| compound | space group | method | ε_inf |
|---|---|---|---|
| LiInGa7Ag7S16 | P1 | ML-r²SCAN | 5.93 |